Estimated by a model fitted to DFT

Mo3Ge(100)/TbTe(100) stack
functional: surrogate r²SCAN+rVV10
work of separation (WoS): 2 J/m^2